All values below are estimates from a machine-learned model of what the named method would give, not calculations or measurements. Some random noise has been added.

The pairwise binding energy for an interstitial Mo atom and the Cl_i defect side by side in zinc-blende ZnS (remark: all defects neutral), according to surrogate HSE06, is about 3.2 eV.
Our surrogate HSE06 estimate of the binding energy (drop in energy from two distant neutral defects to one neutral pair) for silicon with interstitial Ti sitting right next to Sc on the Si sublattice is about 1.7 eV.
Estimated interstitial detachment energy (cost of moving the added interstitial far from the cluster, all species neutral) for the B interstitial held at the vacancy-centred Sn3V cluster in germanium (surrogate HSE06): 4.85 eV.
Based on surrogate HSE06, the binding energy (drop in energy from two distant neutral defects to one neutral pair) for a single Al interstitial in the first coordination shell of Br substituting for N in Si3N4 is estimated at 0.00 eV.
The predicted pair dissociation energy (energy needed to split the neutral pair into isolated neutral defects) for the Fe_i defect adjacent to interstitial Au in BN (P63/mmc), using surrogate HSE06, is about 2.6 eV.
For the interfacial work of separation of Re(0001) on La2SiO5(-101) (X1 oxyorthosilicate structure) with 5.5e14 H atoms per square centimetre between them (remark: this method failed a lab check: a work of adhesion's change between two substrates), surrogate r2SCAN+rVV10 yields 1.0 J/m².
Surrogate r2SCAN+rVV10 interfacial work of separation for the interface between TiN(001) and C49-type TiSi2(001) containing C at a coverage of 1/3 ML (remark: this method has passed no lab check, and failed one on pairs that react): about 1.03 J/m2.
The short answer is that the surrogate HSE06 pair binding energy (neutral charge states, negative if unbound) for Mn at an interstitial site and an interstitial vanadium atom side by side in SiGe, ordered as zinc blende (the real alloy is random) is about 1.3 eV.
The surrogate HSE06 value of the defect-pair binding energy for monoclinic ZrO2 with substitutional W on the Zr site sitting right next to a single Pt interstitial (remark: all defects neutral) is about 2.9 eV.
The pair binding energy obtained with surrogate HSE06 for the Ca-on-Si substitution adjacent to an empty O lattice site in zircon, ZrSiO4 (remark: all defects neutral) is 7.61 eV.
In the case of the S4V complex in Si with the Mo_i defect attached, the incremental binding energy (separate cluster and interstitial minus the combined complex, all neutral) from surrogate HSE06 is 0.33 eV.
The predicted vacancy-dopant cluster binding energy (amount by which the neutral cluster lies below all its isolated neutral parts) for a cluster of two B and one Bi substituted next to a vacancy in germanium, using surrogate HSE06, is 2.34 eV.
Surrogate r2SCAN interface segregation energy (lowest-energy interface site minus semiconductor bulk site) for an extra H atom between lattice sites at the interface of amorphous Ta0.9Nb0.1O2.5 on Si(001) (remark: an idealized interface; a learned potential made the glass): about -0.96 eV.
